Output of a DFT surrogate (not calculations):

[ML-r2SCAN meta-GGA] BaGe4O9 in No. 150, neutral oxygen vacancy, μ_O at the O-rich limit: energy of formation = 3.57 eV
[ML-r2SCAN meta-GGA] KBiTi2O6 in No. 99, neutral oxygen vacancy, μ_O at the O-rich limit: energy of formation = 4.62 eV
[ML-HSE06 hybrid DFT] LiMgPdAl in No. 216, neutral magnesium vacancy, μ_Mg at the Mg-rich limit: energy of formation = 1.31 eV
[ML-r2SCAN meta-GGA] Sr3PaO6 in No. 148, neutral oxygen vacancy, μ_O at the O-rich limit: energy of formation = 0.08 eV
[ML-r2SCAN meta-GGA] BAs3C in No. 149, neutral carbon vacancy, μ_C at the C-rich limit: energy of formation = 4.01 eV
[ML-r2SCAN meta-GGA] Cu2Se in No. 96, neutral selenium vacancy, μ_Se at the Se-rich limit: energy of formation = 2.20 eV
[ML-r²SCAN+rVV10] Ba3SnSeS3 in No. 160, neutral sulfur vacancy, μ_S at the S-rich limit: energy of formation = 4.03 eV
[ML-r²SCAN+rVV10] Ca3I5 in P3m1, neutral Ca vacancy, Ca-rich: energy of formation = 1.56 eV